rhombohedral Mn3CrCu2 (R-3m)
functional: ML-r2SCAN
relative change in magnetic moment per unit volumetric strain, (dM/M)/(dV/V): 0.7

Sc2IrS5 (Pbam)
functional: ML-r2SCAN
relative change in magnetic moment per unit volumetric strain, (dM/M)/(dV/V): 1.5